According to ML-r2SCAN meta-GGA, a (001)-oriented surface of ZrCd (P4/nmm) has a work function Φ of 3.76 eV.

At the ML-HSE06 hybrid DFT level, CaSnS3 (R-3) shows a predicted bandgap of 2.65 eV.

At the ML-r²SCAN+rVV10 with HSE06 band edges level, monolayer HfSe2 on Ir(111) (remark: this method failed a lab check) shows an electron Schottky barrier of 0.43 eV.

According to ML-r²SCAN+rVV10, the Rh (001)/ZrC (110) interface (remark: this method failed a lab check) has a reversible work per unit area to separate the interface into two free surfaces of 5.05 J m-2.

At the ML-r2SCAN meta-GGA level, HgCdTe2 (R3m) shows a high-frequency dielectric constant ε∞ (r2SCAN) of 11.0.

At the ML model of a dielectric-dependent hybrid + SOC level, the junction between NaTaO3 and Y0.5La0.5ScO3, (001) orientation, at the in-plane lattice constant of BaHf0.5Sn0.5O3 (remark: this method failed a lab check) shows a conduction-band edge of La0.5Y0.5ScO3 above that of NaTaO3 of 2.11 eV.

According to ML-r2SCAN meta-GGA, a (100)-oriented surface of strontium zinc oxysulfide (Cmcm) (from the bulk band edges) has an ionization potential (IP) of 4.73 eV.

According to ML-r2SCAN meta-GGA, Co10NiTe16Pt (F-43m) (remark: without LO-TO splitting) has a highest-frequency Γ mode without LO–TO splitting of 253 1/cm.